Machine-learning estimates for real and hypothetical materials (not first-principles results)

hexagonal LaVSi$_{3}$ (space group P6$_{3}$/mmc, No. 194), neutral vacant vanadium site (Va$_{\mathrm{V}}$), V-rich limit by ML-r2SCAN -> formation energy 2.5 eV
hexagonal Pu$_{2}$ZnGa$_{3}$ (space group P6$_{3}$/mmc, No. 194), neutral vacant Ga site (Va$_{\mathrm{Ga}}$), Ga-rich limit by ML-r2SCAN -> formation energy 1.7 eV
Ho2V2N3 (space group C2/m), neutral N vacancy, N-rich by ML-r2SCAN -> formation energy 3.9 eV
triclinic K$_{4}$Ta$_{3}$NbCd$_{4}$Pd$_{4}$O$_{24}$ (space group P-1, No. 2), neutral vacant O site (Va$_{\mathrm{O}}$), O-rich limit by ML-r2SCAN+rVV10 -> formation energy 1.7 eV
ZnAl2SnP4 (space group I-42m), neutral P vacancy, P-rich by ML-r2SCAN -> formation energy 3.2 eV
blossite (Cu$_{2}$V$_{2}$O$_{7}$), neutral vacant O site (Va$_{\mathrm{O}}$), O-rich limit by ML-r2SCAN -> formation energy 2.3 eV
orthorhombic Mo$_{2}$Cr$_{3}$N$_{5}$ (space group Cmc2$_{1}$, No. 36), neutral vacant N site (Va$_{\mathrm{N}}$), N-rich limit by ML-r2SCAN -> formation energy 1.7 eV
orthorhombic Y$_{2}$Ga$_{9}$Zn$_{3}$ (space group C222, No. 21), neutral vacant Zn site (Va$_{\mathrm{Zn}}$), Zn-rich limit by ML-r2SCAN -> formation energy 0.3 eV